Surrogate-model predictions for possibly hypothetical materials:

ML-r²SCAN+rVV10 with HSE06 band edges run on BiLiO4Ti [P2/c], O vacancy defect (Vac_O) (remark: further charges may be stable) finished: charge-state transition level (+/0) under the CBM = 1.06 eV
ML-HSE06 run on As4BeGe2Zn [I-4], substitutional Al impurity at the Be site (Al_Be) (remark: further charges may be stable) finished: charge-state transition level (+/0) under the CBM = 0.00 eV
ML-HSE06 run on TbBi2O4Br [P4/mmm], Zr on Tb's site (remark: further charges may be stable; 4f levels left out) finished: charge-state transition level (+/0) under the CBM = 0.00 eV
ML-HSE06 run on Cu2MgO4 [I41/a], substitutional C impurity at the O site (C_O) (remark: further charges may be stable) finished: charge-state transition level (+/0) under the CBM = 0.50 eV
ML-HSE06 run on BN [F-43m], interstitial N (remark: further charges may be stable) finished: charge-state transition level (+/0) under the CBM = 4.25 eV
ML-HSE06 run on K3O3TeV [P21/m], substitutional Ba impurity at the K site (Ba_K) (remark: further charges may be stable) finished: charge-state transition level (+/0) under the CBM = 0.78 eV
ML-r²SCAN with HSE06 band edges run on LiCuO [I4/mmm], Fe on Li's site (remark: further charges may be stable) finished: charge-state transition level (+/0) under the CBM = 0.78 eV
ML-DD-RSH-CAM run on OS [P42/m], interstitial H atom (H_i) (remark: further charges may be stable) finished: charge-state transition level (+/0) under the CBM = 2.63 eV
ML-DD-RSH-CAM run on Ruddlesden–Popper Ba3O7Zr2, substitutional Li impurity at the Ba site (Li_Ba) (remark: further charges may be stable) finished: charge-state transition level (+/0) under the CBM = 4.32 eV
ML-HSE06 run on Ca6HfO8 [Fm-3m], Mn on Hf's site (remark: further charges may be stable) finished: charge-state transition level (+/0) under the CBM = 4.68 eV
ML-HSE06 run on Al6O12W [R-3], W-on-Al antisite defect (W_Al) (remark: further charges may be stable) finished: charge-state transition level (+/0) under the CBM = 0.90 eV
ML-HSE06 run on ordered ZnTe0.5S0.5 [Cm], substitutional Al impurity at the Zn site (Al_Zn) (remark: further charges may be stable) finished: charge-state transition level (+/0) under the CBM = 0.02 eV
ML-r²SCAN+rVV10 with HSE06 band edges run on niobium trisulfide [P21/c], interstitial H atom (H_i) (remark: further charges may be stable) finished: charge-state transition level (+/0) under the CBM = 0.65 eV
ML-r²SCAN+rVV10 with HSE06 band edges run on BaTe [Fm-3m], interstitial Li (remark: further charges may be stable) finished: charge-state transition level (+/0) under the CBM = 0.03 eV
ML-HSE06 run on Ca2GeO4 [Pnma], Sb on Ge's site (remark: further charges may be stable) finished: charge-state transition level (+/0) under the CBM = 1.95 eV
ML-r²SCAN with HSE06 band edges run on AgGaHg2S4 [I-42m], substitutional Li impurity at the Hg site (Li_Hg) (remark: further charges may be stable) finished: charge-state transition level (+/0) under the CBM = 1.07 eV
ML-HSE06 run on CdInPSe [R3m], substitutional F impurity at the Se site (F_Se) (remark: further charges may be stable) finished: charge-state transition level (+/0) under the CBM = 0.00 eV
ML-r²SCAN+rVV10 with HSE06 band edges run on As3SiSn2 [C2/m], substitutional S impurity at the As site (S_As) (remark: further charges may be stable) finished: charge-state transition level (+/0) under the CBM = 0.02 eV
ML-r²SCAN with HSE06 band edges run on O4SnTi [Cm], substitutional N impurity at the Sn site (N_Sn) (remark: further charges may be stable) finished: charge-state transition level (+/0) under the CBM = 2.25 eV
ML-HSE06 run on C5H4CuO4 [P41212], substitutional Mg impurity at the Cu site (Mg_Cu) (remark: further charges may be stable) finished: charge-state transition level (+/0) under the CBM = 1.54 eV
ML-HSE06 run on Hg5In2Na6Np3S26Sc6 [C2/m], Sc-on-Np antisite defect (Sc_Np) (remark: further charges may be stable) finished: charge-state transition level (+/0) under the CBM = 1.77 eV
ML-HSE06 run on MgGa2TiN4 [I-42m], Zn on Ga's site (remark: further charges may be stable) finished: charge-state transition level (+/0) under the CBM = 3.49 eV
ML-HSE06 run on Mg2S4Si [Pnma], substitutional Gd impurity at the Mg site (Gd_Mg) (remark: further charges may be stable; 4f levels left out) finished: charge-state transition level (+/0) under the CBM = 0.72 eV
ML-r²SCAN with HSE06 band edges run on Al10O16Zn [R3m], substitutional Sn impurity at the Zn site (Sn_Zn) (remark: further charges may be stable) finished: charge-state transition level (+/0) under the CBM = 1.76 eV